Surrogate-model predictions

formula	space group	case	theory	result
beta-Si3N4	-	nearest-neighbour configuration of Zn occupying one Si site and an interstitial O atom	ML-estimated HSE06	binding energy of the pair in charge state -1 0.73 eV
rutile SnO2	-	nearest-neighbour pair of the Ge_Sn substitutional defect and the Ca-on-Sn substitution	surrogate HSE06	fixed-charge binding energy for Ca_Sn(0) + Ge_Sn(0) → Ca_Sn–Ge_Sn(0) 0.61 eV
monoclinic HfO2	-	F on O's site next to interstitial Cu	ML-HSE06	binding energy (positive if they attract) (F_O(+1) + Cu_i(+2) → F_O–Cu_i(+3)) -0.42 eV
cubic GaP	-	K replacing a Ga atom beside a Cd_Ga substitution	ML-estimated HSE06	energy released by the reaction Cd_Ga(-1) + K_Ga(-1) → Cd_Ga–K_Ga(-2) -0.13 eV
InGaZnO4	P2/m	complex of one Mg atom in place of a host In atom and Zr at a site normally held by Ga at nearest-neighbour separation, an ordered alloy	ML-HSE06	complex binding energy with E_F at the conduction band's bottom 0.42 eV
bixbyite Y2O3	-	Ga atom occupying an Y site beside a Ba atom occupying an Y site	ML-HSE06	binding energy for Ba_Y(0) + Ga_Y(0) → Ba_Y–Ga_Y(0) 0.94 eV
wurtzite AlN	P63mc	Fe on Al's site next to interstitial C	ML-predicted HSE06	binding energy evaluated at the valence band's top -0.31 eV
α-quartz SiO2	-	Na replacing a Si atom paired with a missing O atom	ML-estimated HSE06	neutral complex dissociation energy 5.51 eV
4H-SiC	-	single Ge atom replacing C next to a single Pd atom replacing C	surrogate HSE06	binding energy (positive if they attract) (Ge_C(0) + Pd_C(-1) → Ge_C–Pd_C(-1)) 0.1 eV
theta-Al2O3	-	first-neighbour pair formed by one W atom in place of a host Al atom and one In atom in place of a host Al atom	ML-HSE06	binding energy associated with In_Al(0) + W_Al(+3) → In_Al–W_Al(+3) -0.06 eV
SiGe, ordered as zinc blende (the real alloy is random)	-	nearest-neighbour pair of an extra Fe atom between lattice sites and an extra Be atom between lattice sites	estimated HSE06	charge-conserving binding energy for Be_i(+2) + Fe_i(0) → Be_i–Fe_i(+2) 0.31 eV
wurtzite ZnO	P63mc	Ga on Zn's site next to interstitial Na	ML-HSE06	binding energy, neutral complex from neutral partners -0.53 eV
wurtzite GaN	P63mc	nearest-neighbor pair of interstitial Mn and In on the Ga site	surrogate HSE06	binding energy evaluated at the valence band's top 0.01 eV
bixbyite In2O3	-	yttrium in place of one indium atom beside a C_In substitution	ML-HSE06	pair binding energy (C_In(+2) + Y_In(0) → C_In–Y_In(+2)) 0.52 eV
2H-MoS2	-	nearest-neighbor pair of a Nb atom occupying a Mo site and Ba replacing a Mo atom	ML-predicted HSE06	binding energy when E_F lies at mid-gap -0.06 eV
zinc-blende GaAs	F-43m	first-neighbour pair formed by Ta occupying one Ga site and substitutional Mg on the Ga site	ML-estimated HSE06	binding energy for E_F pinned at the conduction band's bottom 0.07 eV
hexagonal La2O3	P-3m1	nearest-neighbour pair of the Lu-on-La substitution and substitutional Mg on the La site	ML-predicted HSE06	binding energy with pair and constituents neutral 0.16 eV
silicon	-	Cr_i-Fe_i pair	ML-HSE06	fixed-charge binding energy (q = 0) 0.56 eV
anatase TiO2	I41/amd	nearest-neighbour configuration of Ga occupying one Ti site and the Zn_Ti substitutional defect	ML-estimated HSE06	energy gain upon Ga_Ti(-1) + Zn_Ti(0) → Ga_Ti–Zn_Ti(-1) 0.37 eV
c-BN	-	As_N-Na_B pair	surrogate HSE06	pair binding energy (As_N(+1) + Na_B(0) → As_N–Na_B(+1)) 3.59 eV
bulk 2H-WSe2	-	Mg substituting for W next to Cl at a site normally held by Se	estimated HSE06	binding energy (positive if they attract) (between neutral defects) 2.36 eV
2H-WS2	P63/mmc	first-neighbour pair formed by a single Y atom replacing W and the Ca-on-W substitution	estimated HSE06	complex binding energy, Ca_W(0) + Y_W(-1) → Ca_W–Y_W(-1) 1.04 eV
quartz-type GeO2	-	Cu_Ge-F_O complex	ML-HSE06	binding energy (positive if they attract) (Cu_Ge(-1) + F_O(+1) → Cu_Ge–F_O(0)) 2.09 eV
rhombohedral LaAlO3	R-3c	complex of Li on the La site and Y on the La site	ML-estimated HSE06	binding energy (Fermi level at the conduction band's bottom) 0.07 eV